- tetragonal Sc2VO4(PO4) in I-4m2, no. 119, (100) facet, from the bulk band edges: ML-r²SCAN ionization energy 8.14 eV
- orthorhombic Nb2Mn3Ti3 in Immm, no. 71: ML-r²SCAN plasma frequency 3.77 eV
- orthorhombic RbGe2P6W2Au in Fmm2, no. 42, temperature: 300: ML-r²SCAN+rVV10 mean lattice thermal conductivity with one isotope of each element at 300 K by the Boltzmann equation in r2SCAN 5.0 W/(m K)
- amorphous 37.6Al2O3–22.4Na2O–40SiO2 (mol%): ML-r²SCAN (remark: a learned potential made the glass) static dielectric constant 6.54
- amorphous Si58La30Al12 oxide: ML-r²SCAN (remark: a learned potential made the glass) predicted gap with tail states 4.50 eV
- tetragonal MoNi3Pt4 in I4/mmm, no. 139, (103) facet: ML-r²SCAN surface energy 2.23 J/m2
- Hf4PdCu in P4/mmm: ML-r²SCAN shear modulus 58 GPa
- cubic Rh in Fm-3m, no. 225, Mo in dilute solid solution: ML-r²SCAN heat of solution from its element -1.04 eV
- film of IrNb on a-Al2O3: ML-r²SCAN (remark: a learned potential made the glass; this method failed a lab check) effective work function 4.07 eV
- IrB in Cmcm, B migration by the interstitial mechanism, path: the easiest: ML-r²SCAN on a learned potential's paths migration barrier 1.20 eV
- tetragonal Cu2InGaS4 in I-4, no. 82, at 300 K: ML-r²SCAN isotopically pure lattice thermal conductivity 8.0 W/(m K)
- rhombohedral YRhAl2Ga4 in R-3m, no. 166: ML-r²SCAN bulk modulus 95 GPa
- orthorhombic BaPtIn3 in Imma, no. 74: ML-r²SCAN shear modulus 27.5 GPa
- 1L PdS2 in contact with PtTe: ML-r²SCAN+rVV10 with HSE06 band edges (remark: this method failed a lab check) electron barrier 0.83 eV
- In2Ni2AuO in Imma: ML-r²SCAN plasma frequency 3.70 eV
- triclinic C10H10CuN2O4 in P-1, no. 2: ML-r²SCAN (remark: without LO-TO splitting) top optical phonon 3381 cm-1